Neural-network predictions (not simulated directly):

CuHoP2Zn (P3m1) was studied in ML-r2SCAN, where its elastic constant (C44) equals 38.0 GPa.

Mn2O6PdSb (P21/m) was studied in ML-r2SCAN+U, where its elastic constant (C44) equals 69.0 GPa.

Within ML-r2SCAN, NiPdSn2 (P-3m1) is found to have an elastic constant (C44) of 63.2 GPa.

Within ML-r2SCAN, Cu7Ge3 (P63mc) is found to have an elastic constant (C44) of 30.5 GPa.

Within ML-r2SCAN, Ca2MgP2 (Cmc21) is found to have an elastic constant (C44) of 32.6 GPa.

Within ML-r2SCAN, O6OsRa2Y (Pm) is found to have an elastic constant (C44) of 67.2 GPa.

Within ML-r2SCAN+rVV10, Cs2LiS4V (C2/c) is found to have an elastic constant (C44) of 7.3 GPa.

Cu2K6NiO18Ta3 (Fm-3m) was studied in ML-r2SCAN+U, where its elastic constant (C44) equals 77.4 GPa.